Estimated by a model fitted to DFT

Formula, Space group, Case, Theory, Result
3C-SiC, -, nearest-neighbor Cl_C–Cl_C pair, estimated HSE06, "binding energy of the complex (Cl_C¹⁺ + Cl_C¹⁺ -> (Cl_C–Cl_C)²⁺, > 0 is attractive) 0.23 eV"
wurtzite AlN, P63mc, Ni on Al's site next to Ta on Al's site, estimated HSE06, "binding energy of the complex (neutral pair from neutral constituents, > 0 is attractive) 3.91 eV"